Machine-learning estimates, not calculations

ML-estimated r2SCAN+rVV10 gives YbIn(110)/ZnAl₂Se₄(100) (remark: this method failed a lab check: work of separation) a work of separation of 1.13 J/m².
ML-estimated r2SCAN+rVV10 gives C2/c Pd5B2(201) on P42/mnm IrO2(100) a work of separation of 2.48 J/m².
ML-estimated r2SCAN+rVV10 predicts that RbDyO₂(10-14)/Cs₂PbCl₆(110) has a work of separation of 0.65 J/m².
ML-estimated r2SCAN+rVV10 predicts that I4/mcm Mo2B(211) on P63/mmc Ru(0001) has a work of separation of 5.54 J/m².
ML-estimated r2SCAN+rVV10 predicts that Tl₂PtCl₆(110)/BaHI(001) has a work of separation of 0.27 J/m².
ML-estimated r2SCAN+rVV10 predicts that VNi₃(101)/Sn(100) has a work of separation of 3.41 J/m².
ML-estimated r2SCAN+rVV10 predicts that FePd(101)/SrPd₅(10-10) has a work of separation of 3.31 J/m².
ML-estimated r2SCAN+rVV10 gives I4/mcm Pt3Ge(101) on Cmc21 Si2N2O(100) (remark: this method failed a lab check: work of separation) a work of separation of 2.28 J/m².